compound	symmetry	case	method	E_vac − E_VBM [eV]
Ca₁₀MnAlSn₂O₁₆	P2/c	(0 1 0) face	ML-r2SCAN	3.03
BaMgZnO₃	Cmcm	(0 0 1) face	ML-r2SCAN	4.31